ML estimates (not calculations):

| compound | symmetry | functional | effective mass (holes) [m_e] |
|---|---|---|---|
| AgAl5Te8 | P-42m, #111 | ML-r2SCAN+rVV10 | 0.83 |
| C11H11F3N2O4S | P-1, #2 | ML-r2SCAN+rVV10 | 12.0 |
| Cu2Nb8O21 | C2/m, #12 | ML-DFT-r2SCAN | 7.7 |
| PbB2As6 | R3 | ML-r2SCAN+rVV10 | 0.37 |
| PbY8In7O24 | P-1 | ML-DFT-r2SCAN | 6.7 |
| C20H30Se | C2, #5 | ML-r2SCAN+rVV10 | 11.3 |
| LiLa2WO6 | P21/c, #14 | ML-DFT-r2SCAN | 8.3 |
| Cs4K6P5Au3 | I-4, #82 | ML-r2SCAN+rVV10 | 4.2 |